ML-r2SCAN+rVV10 predicts that trigonal Na₃Sr₉Cr₂Pd₄Se₂₄ in P3̄ has a lowest plasmon excitation energy of 15.3 eV. ML-r²SCAN gives tetragonal MnLa₉In₂ in P4/mmm a lowest plasmon excitation energy of 10.6 eV. ML-r²SCAN gives tetragonal HfRh₄In₃ in I4/mmm a lowest plasmon excitation energy of 13.0 eV. ML-r²SCAN gives monoclinic Mg₄Pd₂Hf₃ in C2/m a lowest plasmon excitation energy of 13.4 eV. ML-r²SCAN predicts that TbPt4P12 in Im-3 has a lowest plasmon excitation energy of 20.1 eV. ML-r²SCAN gives hexagonal Mg₁₄SnGe in P6̄m2 a lowest plasmon excitation energy of 11.8 eV. ML-r²SCAN gives ZnHf3Mn2 in P4/mmm a lowest plasmon excitation energy of 17.3 eV. ML-r²SCAN gives trigonal La₅Ag₄Pt₂Au₃ in P3 a lowest plasmon excitation energy of 11.1 eV. ML-r²SCAN predicts that tetragonal Er₂Ta₃Zn₁₂Ni₄ in P4/mmm has a lowest plasmon excitation energy of 15.0 eV. ML-r²SCAN gives tetragonal PrRh₂Ge₂ in I4/mmm a lowest plasmon excitation energy of 14.8 eV. ML-r²SCAN gives Ba2SrLa in P4mm a lowest plasmon excitation energy of 7.2 eV. ML-r²SCAN predicts that tetragonal Y₅Ti₄Au in P4/mmm has a lowest plasmon excitation energy of 12.5 eV. ML-r²SCAN gives tetragonal La₂Pd₅Ge₂ in P4/mmm a lowest plasmon excitation energy of 12.3 eV. ML-r²SCAN gives tetragonal Ca₂SrMg in P4mm a lowest plasmon excitation energy of 8.4 eV. ML-r²SCAN predicts that hexagonal Mg₁₃Sc₄₂Cu₅IrPt₇ in P6₃/mmc has a lowest plasmon excitation energy of 12.7 eV. ML-r²SCAN gives cubic SrGe₁₃ in Fm3̄c a lowest plasmon excitation energy of 15.0 eV.